Estimates for ideal, clean interfaces

Cu(110) (Fm-3m)/Sr(0001) (P6<sub>3</sub>/mmc) interface; ML-r2SCAN+rVV10; ideal work of separation 2.22 J/m2
C(0001) (P6<sub>3</sub>/mmc)/LiCl(100) (Fm-3m) interface; ML-r2SCAN+rVV10 (remark: this method failed a lab check: work of separation); ideal work of separation 0.23 J/m2
Be(0001) on TiO2(110) (rutile structure); ML-r2SCAN+rVV10 (remark: this method failed a lab check: a work of adhesion's change between two substrates); ideal work of separation 1.71 J/m2
Zn(0001) on top of scheelite-structured BaWO<sub>4</sub>(001); ML-r2SCAN+rVV10 (remark: this method failed a lab check: a work of adhesion's change between two substrates); ideal work of separation 0.34 J/m2
P-6m2 MoC(10-10) on Pnma CaSnO3(010); ML-r2SCAN+rVV10 (remark: this method failed a lab check: work of separation); ideal work of separation 2.29 J/m2
LaRu<sub>2</sub>(100) (Fd-3m)/Ni<sub>3</sub>Sn<sub>4</sub>(001) (C2/m) interface; ML-r2SCAN+rVV10; ideal work of separation 2.7 J/m2
P63/mmc YSF(0001) on R-3m GaGeTe(0001); ML-r2SCAN+rVV10; ideal work of separation 0.33 J/m2
CsAuCl<sub>3</sub>(112) (I4/mmm)/BaTe(100) (Fm-3m) interface; ML-r2SCAN+rVV10; ideal work of separation 0.21 J/m2
YbHg(110) (Pm-3m)/CuGaS<sub>2</sub>(110) (I-42d) interface; ML-r2SCAN+rVV10 (remark: this method failed a lab check: work of separation); ideal work of separation 1.83 J/m2
WSi<sub>2</sub>(101) (I4/mmm)/MgGeAs<sub>2</sub>(100) (I-42d) interface; ML-r2SCAN+rVV10 (remark: this method failed a lab check: work of separation); ideal work of separation 1.63 J/m2
Fm-3m Ag(111) on Pm-3m ZrRu(111); ML-r2SCAN+rVV10; ideal work of separation 2.74 J/m2
Zn(0001) (P6<sub>3</sub>/mmc)/Hf(10-10) (P6<sub>3</sub>/mmc) interface; ML-r2SCAN+rVV10; ideal work of separation 2.87 J/m2
Lu(10-10) (P6<sub>3</sub>/mmc)/BaGeO<sub>3</sub>(001) (P2<sub>1</sub>2<sub>1</sub>2<sub>1</sub>) interface; ML-r2SCAN+rVV10 (remark: this method failed a lab check: work of separation); ideal work of separation 1.53 J/m2
Pm-3n Mo3Ge(100) on Fm-3m Co(100); ML-r2SCAN+rVV10; ideal work of separation 4.59 J/m2
TiSi(001) (Pnma)/CoGa<sub>3</sub>(100) (P4<sub>2</sub>/mnm) interface; ML-r2SCAN+rVV10; ideal work of separation 2.49 J/m2
Y(0001) on top of MnP-structured PdSi(111); ML-r2SCAN+rVV10 (remark: this method has passed no lab check, and failed one on pairs that react); ideal work of separation 3.34 J/m2